Estimates for ideal, clean interfaces

{"compound": "F-43m BN(100) on Pnma SrSnO3(010)", "method": "estimated r2SCAN+rVV10", "ideal work of separation (W_sep) [J/m^2]": 3.1}
{"compound": "Pm-3n Nb3Pt(110) on P21/m NbSe3(001)", "method": "estimated r2SCAN+rVV10", "ideal work of separation (W_sep) [J/m^2]": 3.3}
{"compound": "Sm(0001) on a trigonal La2O3(0001) substrate", "method": "estimated r2SCAN+rVV10", "remark": "this method failed a lab check: work of separation", "ideal work of separation (W_sep) [J/m^2]": 1.2}
{"compound": "Hf(0001) on an Al-ended 211 MAX-type Ti2AlC(0001) substrate", "method": "estimated r2SCAN+rVV10", "remark": "this method has passed no lab check, and failed one on pairs that react", "separation work [J/m^2]": 3.5}
{"compound": "V2B3(111) on a RbLaS2(10-14) substrate", "method": "estimated r2SCAN+rVV10", "remark": "this method failed a lab check: work of separation", "ideal work of separation (W_sep) [J/m^2]": 1}
{"compound": "P6/mmm MgB2(10-10) on F-43m ZnS(110)", "method": "estimated r2SCAN+rVV10", "remark": "this method failed a lab check: work of separation", "ideal work of separation (W_sep) [J/m^2]": 1.2}
{"compound": "Hf2Si(001) on a ScN(100) substrate", "method": "estimated r2SCAN+rVV10", "remark": "this method failed a lab check: work of separation", "ideal work of separation (W_sep) [J/m^2]": 2.6}
{"compound": "Nb4AlC3(0001) on a Mg2PN3(100) substrate", "method": "estimated r2SCAN+rVV10", "remark": "this method failed a lab check: work of separation", "ideal work of separation (W_sep) [J/m^2]": 1.6}
{"compound": "Ga(010) on a rock salt-type LiCl(001) substrate", "method": "estimated r2SCAN+rVV10", "remark": "this method failed a lab check: a work of adhesion's change between two substrates", "separation work [J/m^2]": 0.3}
{"compound": "FeNi(101) on a WSe2(0001) substrate", "method": "estimated r2SCAN+rVV10", "remark": "this method failed a lab check: work of separation", "ideal work of separation (W_sep) [J/m^2]": 1}
{"compound": "Li(100) on a LiPd(0001) substrate", "method": "estimated r2SCAN+rVV10", "ideal work of separation (W_sep) [J/m^2]": 2.4}
{"compound": "Sr3SnO(100) on a body-centered cubic W(110) substrate", "method": "estimated r2SCAN+rVV10", "ideal work of separation (W_sep) [J/m^2]": 2.1}
{"compound": "Cr3C2(001) on a BaO(100) substrate", "method": "estimated r2SCAN+rVV10", "remark": "this method failed a lab check: work of separation", "ideal work of separation (W_sep) [J/m^2]": 1.2}
{"compound": "ZnGa2O4(100) on a Cu2ZnGeTe4(001) substrate", "method": "estimated r2SCAN+rVV10", "ideal work of separation (W_sep) [J/m^2]": 0.9}
{"compound": "Fm-3m MgO(100) on Fm-3m Li2Te(110)", "method": "estimated r2SCAN+rVV10", "ideal work of separation (W_sep) [J/m^2]": 0.3}
{"compound": "CuAu(101) on TiAl-ended Ti3AlN(111) (antiperovskite structure)", "method": "estimated r2SCAN+rVV10", "remark": "this method has passed no lab check, and failed one on pairs that react", "separation work [J/m^2]": 3.7}
{"compound": "Ta2AlC(0001) on a Rb2Se(111) substrate", "method": "estimated r2SCAN+rVV10", "remark": "this method failed a lab check: work of separation", "ideal work of separation (W_sep) [J/m^2]": 0.4}
{"compound": "P4/nmm AcOBr(001) on P-62m SrAs(10-10)", "method": "estimated r2SCAN+rVV10", "ideal work of separation (W_sep) [J/m^2]": 0.3}
{"compound": "Zr2N2S(0001) on a MnTe(0001) substrate", "method": "estimated r2SCAN+rVV10", "ideal work of separation (W_sep) [J/m^2]": 0.4}
{"compound": "HfN(100) on a TiSi2(010) (Fddd) substrate", "method": "estimated r2SCAN+rVV10", "ideal work of separation (W_sep) [J/m^2]": 2}
{"compound": "TbAs(100) on a BaZnF4(010) substrate", "method": "estimated r2SCAN+rVV10", "remark": "this method failed a lab check: work of separation", "ideal work of separation (W_sep) [J/m^2]": 0.7}
{"compound": "V3Sn(100) on a CaTe(100) substrate", "method": "estimated r2SCAN+rVV10", "remark": "this method failed a lab check: work of separation", "ideal work of separation (W_sep) [J/m^2]": 0.9}
{"compound": "CuAu(110) on a TiSi2(001) (Cmcm) substrate", "method": "estimated r2SCAN+rVV10", "ideal work of separation (W_sep) [J/m^2]": 2.6}
{"compound": "KDyS2(10-14) on an orthorhombic CsPbBr3(010) substrate", "method": "estimated r2SCAN+rVV10", "ideal work of separation (W_sep) [J/m^2]": 0.6}
{"compound": "Na2Se(111) on a Zn2PN3(100) substrate", "method": "estimated r2SCAN+rVV10", "ideal work of separation (W_sep) [J/m^2]": 0.7}
{"compound": "YMg(100) on a TbHg(100) substrate", "method": "estimated r2SCAN+rVV10", "ideal work of separation (W_sep) [J/m^2]": 2.7}
{"compound": "YSe(100) on an AlO2H(100) substrate", "method": "estimated r2SCAN+rVV10", "remark": "this method failed a lab check: work of separation", "ideal work of separation (W_sep) [J/m^2]": 0.5}
{"compound": "Nb2B3(111) on a TiAl(001) substrate", "method": "estimated r2SCAN+rVV10", "ideal work of separation (W_sep) [J/m^2]": 4.3}
{"compound": "Be(0001) on a Cu3Au(111) substrate", "method": "estimated r2SCAN+rVV10", "ideal work of separation (W_sep) [J/m^2]": 3.2}
{"compound": "HfB2(0001) on a MoSi2(101) substrate", "method": "estimated r2SCAN+rVV10", "ideal work of separation (W_sep) [J/m^2]": 4.5}
{"compound": "LaZn(100) on a BaNbO3(100) substrate", "method": "estimated r2SCAN+rVV10", "ideal work of separation (W_sep) [J/m^2]": 2.4}
{"compound": "Na2Se(110) on a BiNbO4(110) substrate", "method": "estimated r2SCAN+rVV10", "ideal work of separation (W_sep) [J/m^2]": 1}